Ca3CdTiO6 [R-3c]; ML-r2SCAN+U and HSE06; static dielectric constant: 26
amorphous SiAlO$_x$N$_y$ (Si:Al = 56:44, O:N = 67:33); ML-r²SCAN (remark: a learned potential made the glass); formation energy: -2.3 eV/atom
(001)-oriented O$_4$TiV surface [C2/m], from the bulk band edges; ML-HSE06; ionization energy: 7.5 eV
triclinic KRb2VBr2Cl4 [P-1, triclinic]; ML-r2SCAN+U+rVV10; mean electron effective mass: 21 m_e
(201)-oriented CdCu$_2$Mn$_3$Rh$_2$Sb$_4$ surface [P$\bar{4}$m2]; ML-r2SCAN+rVV10; surface energy: 1.2 J/m2
TmTi30C31 [R-3]; ML-r2SCAN, quasi-harmonic to first order; mean linear thermal expansion at 300 K by r2SCAN: 6 10⁻⁶/K
CdCuFe$_2$ [Amm2]; ML-HSE06; predicted band gap: 0.0 eV
HfTaOs2 [Fm-3m]; ML-r²SCAN; phonon-limited resistivity at 300 K: 27 μΩ cm